formula	symmetry	functional	mean atomic volume [Å³ per atom]
AlHf$_3$N$_5$	Cmcm, #63	ML-r2SCAN	11.9